Estimates, from a fitted model

Columns: ML-estimated atomic volume [Å^3]; ML-estimated formation enthalpy [eV/atom]; ML-estimated hardness [GPa]; ML-estimated highest Γ-point phonon frequency [cm^-1]; ML-estimated Debye temperature [K]
P21/c AgO6OsPr2 is 13.47 -2.37 7.2 710 320
Ti<sub>3.4</sub>Y<sub>0.6</sub>Pb is 19.69 -0.29 3.90 270 290
RbNi<sub>0.95</sub>Pd<sub>0.05</sub>Cl<sub>3</sub> is 24.8 -1.55 1.04 330 200
I<sub>2</sub>H<sub>2</sub>N<sub>3</sub>SF<sub>5</sub> is 17.32 -0.73 0.75 2400 150
NdGaPb<sub>5</sub>S<sub>3</sub>O<sub>16</sub> is 14.58 -1.78 2.67 1100 270
La<sub>2</sub>ZrAg<sub>7</sub>AsSe<sub>11</sub> is 24.0 -0.85 1.47 250 190
La<sub>2</sub>ZnS<sub>4</sub> is 23.2 -2.04 2.96 350 280
Ba<sub>0.8</sub>Eu<sub>1.2</sub>GeSe<sub>4</sub> is 29.2 -1.54 1.92 270 190
CaP<sub>6</sub>H<sub>16</sub>N<sub>4</sub>O<sub>18</sub> is 10.05 -1.62 1.36 2800 390
R-3m Cs<sub>1.75</sub>Rb<sub>0.25</sub>SnCu<sub>3</sub>F<sub>12</sub> is 16.49 -2.42 2.27 620 240
Rb2Ni2FeH8 is 11.78 -0.18 2.17 1700 280
CsCu4O2N2H3S is 14.66 -0.45 2.27 2100 230
Cd<sub>0.2</sub>Hg<sub>0.8</sub>S is 25.1 -0.33 0.84 320 170
LiIO<sub>2.8</sub>S<sub>0.2</sub> is 14.21 -1.19 2.52 930 260
TiVSi<sub>9</sub>P<sub>2</sub> is 14.83 -0.34 10.1 460 640
ZrC<sub>3</sub>As<sub>2</sub>ClO<sub>6</sub>N is 18.35 -1.32 2.92 1800 250
LaTi<sub>2</sub>Si is 21.3 -0.53 5.7 330 310
Sc7NH12 is 9.56 -0.81 6.5 1400 670
KGa<sub>2</sub>Se<sub>6</sub> is 27.6 -0.69 1.73 290 180
Ca<sub>0.4</sub>Nb<sub>0.6</sub>PAu is 17.76 -0.68 4.36 380 250
Cu3ErCa2O6 is 12.58 -2.24 5.4 650 390
KSb<sub>2</sub>S<sub>3</sub>O<sub>14</sub> is 13.79 -1.64 3.33 1300 340
potassium hexachlorohafnate is 27.8 -2.27 0.77 330 180
NdP<sub>2</sub>H<sub>9</sub>O<sub>11</sub> is 10.05 -1.86 1.87 3100 380
Os3Si9Se2O9 is 15.18 -1.55 9.6 880 390
TmInO<sub>3</sub> is 13.67 -2.95 8.8 630 410
Mn3NCl3 is 19.15 -1.14 2.42 580 270
CaH<sub>8</sub>O<sub>4</sub>F<sub>2</sub> is 8.91 -1.66 1.09 3300 410
Ca<sub>3</sub>Ge<sub>2</sub>O<sub>20</sub>P<sub>6</sub>TeZn<sub>2</sub> is 13.67 -2.44 5.9 1200 410
NdSc<sub>0.76</sub>Zr<sub>0.19</sub>Sb is 26.6 -1.03 3.93 220 250
Y<sub>6</sub>AlN<sub>3</sub>O<sub>6</sub> is 13.75 -3.15 12.7 690 520
InAg8NCl8 is 22.2 -0.57 0.69 480 140